Estimates for ideal, clean interfaces

Task: estimate the ML-predicted r2SCAN+rVV10 result for cubic AgCl(110) covered by tetragonal ZnGeAs$_{2}$(100).
Answer: W$_{sep}$ 0.76 J/m2

Task: estimate the ML-predicted r2SCAN+rVV10 result for tetragonal FePt(100) covered by orthorhombic IrSi(011).
Answer: W$_{sep}$ 3.5 J/m2

Task: estimate the ML-predicted r2SCAN+rVV10 result for tetragonal Cu$_{2}$CdSiTe$_{4}$(103) covered by cubic FeSi(110).
Answer: W$_{sep}$ 1.39 J/m2

Q: What does ML-predicted r2SCAN+rVV10 give for a Sn(100)/VSi$_{2}$(0001) (C40 type) stack (remark: this method has passed no lab check, and failed one on pairs that react)?
A: The W$_{sep}$ is 1.67 J/m2.

Q: What does ML-predicted r2SCAN+rVV10 give for hexagonal Zr$_{5}$Si$_{3}$(10$\bar{1}$1) covered by hexagonal Sc$_{5}$Ge$_{3}$(10$\bar{1}$0)?
A: The W$_{sep}$ is 3 J/m2.

Q: What does ML-predicted r2SCAN+rVV10 give for cubic ErSb(100) covered by fcc Pt(100)?
A: The W$_{sep}$ is 3.28 J/m2.

Task: estimate the ML-predicted r2SCAN+rVV10 result for P-6m2 TaN(10-11) on F-43m AlP(110) (remark: this method failed a lab check: work of separation).
Answer: W$_{sep}$ 2.49 J/m2

Task: estimate the ML-predicted r2SCAN+rVV10 result for hexagonal WS$_{2}$(0001) covered by hexagonal GaN(11$\bar{2}$0).
Answer: W$_{sep}$ 0.31 J/m2

Task: estimate the ML-predicted r2SCAN+rVV10 result for Pnma Ir2Si(001) on Fm-3m ScSb(100).
Answer: W$_{sep}$ 2.26 J/m2

Q: What does ML-predicted r2SCAN+rVV10 give for trigonal CaMg$_{2}$As$_{2}$(0001) covered by orthorhombic BaPd(111) (remark: this method failed a lab check: work of separation)?
A: The W$_{sep}$ is 1.01 J/m2.

Q: What does ML-predicted r2SCAN+rVV10 give for P-62m Pd2Si(0001) on P63/mmc Ti2GaN(0001)?
A: The W$_{sep}$ is 4.58 J/m2.

Task: estimate the ML-predicted r2SCAN+rVV10 result for P-1 In4Sn3O12(01-1) on P-3m1 PtS2(0001).
Answer: W$_{sep}$ 0.5 J/m2